A fitted model's guesses for known or invented materials (not calculations)

ML-r2SCAN+rVV10 run on orthorhombic IrBa₂Sb₃ in Fmmm finished: L* value = 71.8
ML-r2SCAN+rVV10 run on α-PbO2-type ZnF₂ finished: predicted minimum direct band gap = 4.48 eV
ML-r2SCAN+SOC run on monoclinic Tl₂Na₃P₃O₁₂ in C2/c finished: conduction-band spin-splitting coefficient α = 0.0000 eV Å
ML-DFT (r2SCAN) run on cubic RhMnHf₂ in Fm3̄m finished: ρ0λ product = 31.1 ×10⁻¹⁶ Ω m²
ML-DFT (r2SCAN) run on Bi4V2O11 in P-1 finished: birefringence magnitude = 0.109
ML-DFT (r2SCAN) run on rhombohedral IrSnAs₆ in R3̄c finished: spectral reflectance R(λ) at 550 nm = 48.5 %
ML-r2SCAN+U shifted to the HSE06 gap run on monoclinic MnCa₂TeO₆ in P2₁/c finished: direct absorption onset at α = 1 μm⁻¹ = 3.71 eV
ML-r2SCAN shifted to the HSE06 gap run on AgCu2F5 in P-1 finished: direct-transition absorption coefficient α(589 nm) = 0.0 per μm
ML-r2SCAN+SOC run on tetragonal TiZr₃Ba₄O₁₂ in P4/mmm finished: magnitude of the conduction-band spin splitting = 0.0 meV
ML-DFT (r2SCAN) run on orthorhombic SnZr₂ in Pnma finished: tensile modulus = 128 GPa
ML-DFT (r2SCAN) run on trigonal HgMg₂Te₃ in P3₁, calculated at 300 K finished: median mean free path Λ of thermal energy carriers = 61 nm
ML-r2SCAN+rVV10 run on trigonal Ta₃SeClBr₆ in P3m1 finished: hole effective mass along [001] = 7.1 mₑ
ML-r2SCAN+U run on monoclinic Mn₂VO₇P in Cm, calculated at 300 K finished: 50% quantile of the κL-weighted phonon frequency distribution = 63.5 cm⁻¹
ML-r2SCAN+U run on monoclinic BaMnSe₂O₆ in P2₁/c finished: vt = 1.96 km/s
ML-DFT (r2SCAN) run on orthorhombic AlRhGeO₅ in Pbam, (201) facet finished: predicted forbidden gap width at the crystal surface = 0.60 eV
ML-DFT (r2SCAN) run on TaMo3Zn8 in P3m1 finished: transport spin polarisation = -5 %